The numbers that follow are not calculations or measurements: all are machine-learned estimates of what the specified method would give. Some random noise has been added.

Property: bulk-to-interface transfer energy (dopant energy at the best interface site minus that in the semiconductor); system: the Ta interstitial at the interface of amorphous Y2Zr2O7 on Si3Ge(001) (remark: an idealized interface; a learned potential made the glass); ML-estimated r2SCAN value: -0.3 eV.
For the interfacial segregation energy (energy at the preferred interface site, taking the semiconductor interior as zero) for an interstitial Cl atom at the junction of TiAl (L10) and SiGe(110) (remark: an idealized interface), the ML-estimated r2SCAN value is -2.87 eV.
Here the interface segregation energy (referenced to the dopant inside the semiconductor, negative if the best interface site attracts it) for an interface between NbAu2 (relaxed from COD 1510446) and Si(111) containing C occupying one Si site (remark: an idealized interface) is given by ML-estimated r2SCAN as -0.46 eV.
Note on the B-on-Si substitution where amorphous Zr0.7La0.3O1.85 meets Si(001) (remark: an idealized interface; a learned potential made the glass): minimum segregation energy (interface minus semiconductor interior, at the most favourable site) with ML-estimated r2SCAN is 0.19 eV.
If you need the segregation energy per dopant atom for substitutional Be at the plane of contact between RhSi and Ge(001) (remark: an idealized interface), ML-estimated r2SCAN gives -1.31 eV.
Density functional theory with ML-estimated r2SCAN puts the dopant segregation energy (positive if the dopant prefers the semiconductor interior to every interface site) for substitutional Zn at the boundary between Si(001) and a film of BaSi (remark: an idealized interface) at about -2.2 eV.
The ML-estimated r2SCAN value of the segregation energy (best interface site versus semiconductor bulk, negative values favour pile-up) for Nb at an interstitial site at the interface of C49-TiSi2 on SiGe(110) (remark: an idealized interface) is about -2.63 eV.
Our ML-estimated r2SCAN estimate of the best-site segregation energy for an interstitial F atom located at the Si(111)/YGa boundary (remark: an idealized interface) is -4.6 eV.
[ML-estimated r2SCAN] The segregation energy per atom (most stable interface position minus a position inside the semiconductor) for the S interstitial placed at the PdGe (MnP type)-on-Si(111) interface (remark: an idealized interface) is -2.30 eV.
Based on ML-estimated r2SCAN, the interfacial segregation energy for a single O interstitial at the boundary between Si(111) and a film of LaGe (remark: an idealized interface) is estimated at -0.9 eV.
The interfacial segregation energy that ML-estimated r2SCAN assigns to substitutional Te on the Si site located at the Si(001)/V3Ge boundary (remark: an idealized interface) is -1.36 eV.
